Compound  Symmetry  Case  Theory  Remark  Result
SrCd₃Au₂  C2/m, monoclinic  -  ML-r²SCAN  -  intrinsic resistivity at 300 K 24.4 uOhm cm
Zr₂AlN MAX phase  -  -  ML-r²SCAN  -  formation energy per atom -1.21 eV/atom
Ba₃Ge₂Sn₂Te  I4̄2m, tetragonal  neutral vacant tellurium site, Te-rich  ML-r2SCAN+rVV10  -  E_f 3.85 eV
Ca₃₃In₃AsP₂₈  Cmmm, orthorhombic  at 300 K  ML-r²SCAN  -  lattice thermal conductivity without isotope scattering 2.11 W/m-K
monolayer α-In2Se3 (tetrahedral In down) on Au(111)  -  -  ML-r2SCAN+rVV10 with HSE06 band edges  this method failed a lab check  Ec − EF at the interface 0.56 eV
nickel(100)/ML gallium telluride junction  -  -  ML-r2SCAN+rVV10 with HSE06 band edges  this method failed a lab check  Ec − EF at the interface 0.76 eV
Fe₄RhAu  F4̄3m, cubic  Rh_Fe + Fe_Rh antisite pair, charge: 0  ML-r²SCAN  -  energy required to interchange two atoms on nearby lattice sites -0.05 eV
Th₆PdIn₂  Pmmm, orthorhombic  -  ML-r²SCAN  -  formation energy per atom -0.35 eV/atom
ZrMnFe4  F-43m  Mn and Fe on each other's sites, charge: 0  ML-r²SCAN  -  energy required to interchange two atoms on nearby lattice sites 0.21 eV
Mg₂HgH₆S₄O₂  P2₁2₁2₁, orthorhombic  -  ML-r²SCAN  -  CBM effective mass 0.45 m_e
Y₂Mg₅Sc₃Cu₁₀Sb₁₀  P3̄m1, trigonal  -  ML-r²SCAN  -  formation energy per atom -0.54 eV/atom
glassy Si₀.₀₇Te₀.₀₄Se₀.₈₉  -  -  ML-r²SCAN  a learned potential made the glass  static relative permittivity 8.4
Tl₂SrF₈  C2/m, monoclinic  -  ML-r²SCAN  -  CBM effective mass 0.55 m_e
SmCd₈Zn₇PSe₈S₇(112̄3) surface  R3m, rhombohedral  -  ML-r2SCAN+rVV10  -  surface energy γ 0.70 J m⁻²
TaIr₄Ga₃  Pm3̄n, cubic  -  ML-r²SCAN  -  Drude plasma frequency 4.28 eV
O₇MgGe(001) surface  Cm, monoclinic  -  ML-r²SCAN  -  adsorption energy of OH calculated with the r²SCAN functional 1.13 eV